Machine-learning estimates, not calculations

estimated r2SCAN+rVV10 run on P42/n Nb3Si (110) on top of P63/mcm Nb5N6 (10-12) finished: work of separation = 4.8 J/m²
estimated r2SCAN+rVV10 run on Fm-3m NdS(100) on P63/mmc Cr2AlC(10-10) finished: work of separation = 1.3 J/m²